Estimates only: a machine-learned model predicted what each named method would give, and no value below is a calculation or measurement. Some random noise has been added.

Estimated HSE06 hybrid DFT | the complex formed when one Pd atom in an interstitial position joins a cluster of three Si substituted next to a vacancy in germanium | incremental binding energy (separate cluster and interstitial minus the combined complex, all neutral) | 3.9 eV
The estimated HSE06 hybrid DFT interstitial detachment energy (cost of moving the added interstitial far from the cluster, all species neutral) for one Na atom in an interstitial position attached to a single BeV defect in Ge is about 2.2 eV.
If estimated HSE06 hybrid DFT is used for Na on Hf's site next to interstitial Co in HfO2 (Pca21), the resulting binding energy (positive if they attract) (between neutral defects) is 6.34 eV.
For the interface segregation energy of an interface between Ni₃Ge (Cu3Au type) and Ge(110) containing the Se-on-Ge substitution (remark: an idealized interface), estimated r2SCAN meta-GGA yields -1.98 eV.
